Machine-learning estimates, not calculations

compound  symmetry  system  functional  remark  result
anatase (titania)  -  pair made of Zr at the Ti position and a N interstitial defect  surrogate HSE06 hybrid DFT  shallow levels aren't counted  (+/2+) level relative to the valence band maximum 2.18 eV
alpha-aluminium oxide  -  pair made of As at the O position and Zr at the Al position  estimated HSE06 hybrid DFT  shallow levels aren't counted  (4+/5+) level relative to the valence band maximum 0.24 eV
o-hafnium dioxide  Pca21  pair made of W at the Hf position and a Hf-site vacancy  ML-predicted HSE06 hybrid DFT  shallow levels aren't counted  (3-/2-) level relative to the valence band maximum 3.92 eV
α-quartz silicon dioxide  P3221  pair made of As at the O position and Ga at the Si position  ML-predicted HSE06 hybrid DFT  shallow levels aren't counted  (2+/4+) level relative to the valence band maximum 0.73 eV
hexagonal gallium(III) nitride  -  pair made of a Be interstitial defect and a Ga self-interstitial  estimated HSE06 hybrid DFT  shallow levels aren't counted  (3+/5+) level relative to the valence band maximum 1.27 eV
diamond cubic elemental silicon  -  pair made of Li at a substitutional site and N at a substitutional site  ML-estimated HSE06 hybrid DFT  shallow levels aren't counted  (-/0) level relative to the valence band maximum 0.83 eV
m-zirconium oxide  -  pair made of Ga at the O position and a N interstitial defect  ML-estimated HSE06 hybrid DFT  shallow levels aren't counted  (+/2+) level relative to the valence band maximum 2.9 eV
sinoite (disilicon dinitride oxide)  -  pair made of a Cu interstitial defect and a H interstitial defect  estimated HSE06 hybrid DFT  shallow levels aren't counted  (2-/0) level relative to the valence band maximum 5.74 eV
β-gallia  C2/m  pair made of C at the O position and an O self-interstitial  ML-predicted HSE06 hybrid DFT  shallow levels aren't counted  (0/2+) level relative to the valence band maximum 3.04 eV
InGaZnO4 (indium gallium zinc oxide)  P2/m  pair made of As at the Ga position and P at the Zn position, alloy in an ordered configuration  ML-HSE06 hybrid DFT  shallow levels aren't counted  (+/3+) level relative to the valence band maximum 2.47 eV
2H-aluminium nitride  -  pair made of Sb at the Al position and a N self-interstitial  surrogate HSE06 hybrid DFT  shallow levels aren't counted  (-/+) level relative to the valence band maximum 3.66 eV
α-quartz germanium oxide  P3121  pair made of Ba at the Ge position and Ta at the Ge position  ML-estimated HSE06 hybrid DFT  shallow levels aren't counted  (-/0) level relative to the valence band maximum 2.31 eV
4H-SiC  P63mc  As on Si's site next to Fe on C's site  ML-predicted HSE06 hybrid DFT  shallow levels aren't counted  (2+/3+) level relative to the valence band maximum 0.15 eV
MgO (magnesia)  Fm-3m  pair made of Al at the Mg position and a Cu interstitial defect  estimated HSE06 hybrid DFT  shallow levels aren't counted  (0/2+) level relative to the valence band maximum 5.28 eV
c-indium sesquioxide  -  pair made of Mo at the In position and an O-site vacancy  estimated HSE06 hybrid DFT  shallow levels aren't counted  (4+/5+) level relative to the valence band maximum 0.98 eV